ML-r²SCAN gives a-Se-Sb-Te-As (27 at.% Sb, 18 at.% Te and 5 at.% As, balance Se) (remark: a learned potential made the glass) a static dielectric constant ε0 of 28.8.

ML-r²SCAN predicts that a-Ta-Y-Al-O (cation ratio Ta:Y:Al = 77:13:10) (remark: a learned potential made the glass) has a static dielectric constant ε0 of 17.1.